Rough figures, taken from calculations and perturbed at random

Crystal & Symmetry & Case & Method & Pair binding energy (isolated defects minus complex) for C(O) (q = -2) + Nb(Hf) (q = -1) ⇌ (C(O)-Nb(Hf)) (q = -3) [eV] \\
\hline
monoclinic HfO2 & P21/c & niobium on the hafnium site adjacent to carbon on the oxygen site & approximate HSE06 & -0.18 \\